Approximate values from a learned model (not first-principles results):

## Mg4InPAs4 in Cmc21, carriers: holes
ML-HSE06 with spin-orbit coupling where it matters, averaged at 300 K, over all directions results
average effective mass of holes with the HSE06 hybrid functional: 0.60 m0

## SrBi₃CuS₆ in Pmc2₁, copper-on-bismuth antisite defect, in the growth environment that most promotes this defect
ML-r²SCAN+rVV10 with HSE06 band edges results
remark: further charges may be stable
defect formation enthalpy with the Fermi energy at midgap: 0.72 eV

## GdRu₂P₂ in I4/mmm, (116) face
ML-DFT-r2SCAN results
vacuum work function: 3.88 eV

## LaCu₄Al₂ in I4/mmm
ML-DFT-r2SCAN results
plasma energy ħω_p: 4.67 eV